Surrogate-model predictions

| crystal | symmetry | case | method | binding energy of the complex (isolated defects minus complex) for H_i[-] + N_i[-] → (H_i–N_i)[2-] [eV] |
|---|---|---|---|---|
| cubic Y2O3 | Ia-3 | interstitial H next to interstitial N | ML-HSE06 | 0.5 |